Neural-network predictions for known or invented materials (not simulated directly).

an ML model of a dielectric-dependent hybrid + spin-orbit coupling gives SrSn0.25Ge0.75O3/AgNb0.75Sb0.25O3 on AgNb0.75Sb0.25O3(001) (remark: this method failed a lab check) a conduction-band edge of the second layer above that of the first layer of 0.41 eV.
an ML model of a dielectric-dependent hybrid + spin-orbit coupling gives β-Ga2O3/β-Al0.75In0.5Ga0.75O3 on β-Al1.25Ga0.75O3(010) (remark: this method failed a lab check) a conduction-band edge of the second layer above that of the first layer of -0.14 eV.
an ML model of a dielectric-dependent hybrid + spin-orbit coupling predicts that the β-Al0.75In0.5Ga0.75O3/β-(In0.25Ga0.75)2O3 heterojunction, strained to β-Al0.25Ga1.75O3 (010) (remark: this method failed a lab check) has a conduction-band edge of the second layer above that of the first layer of -0.46 eV.
an ML model of a dielectric-dependent hybrid + spin-orbit coupling gives La0.5Bi0.5ScO3/BaSnO3 on BaTiO3(001) (remark: this method failed a lab check) a conduction-band edge of the second layer above that of the first layer of -1.86 eV.
an ML model of a dielectric-dependent hybrid + spin-orbit coupling gives the SrZr0.75Sn0.25O3/K0.5Na0.5TaO3 heterojunction, strained to KNbO3 (001) (remark: this method failed a lab check) a conduction-band edge of the second layer above that of the first layer of -2.18 eV.
an ML model of a dielectric-dependent hybrid + spin-orbit coupling gives K0.5Ag0.5Nb0.75Sb0.25O3/KTaO3 on BaSnO3(001) (remark: this method failed a lab check) a conduction-band edge of the second layer above that of the first layer of 0.55 eV.
an ML model of a dielectric-dependent hybrid + spin-orbit coupling predicts that β-AlIn0.25Ga0.75O3/β-Al0.5In0.5GaO3 on β-Ga2O3(010) (remark: this method failed a lab check) has a conduction-band edge of the second layer above that of the first layer of -0.74 eV.
an ML model of a dielectric-dependent hybrid + spin-orbit coupling gives the Sr0.5Pb0.5Zr0.25Ti0.75O3/PbTiO3 heterojunction, strained to La0.5Y0.5Sc0.75Lu0.25O3 (001) (remark: this method failed a lab check) a conduction-band edge of the second layer above that of the first layer of -0.12 eV.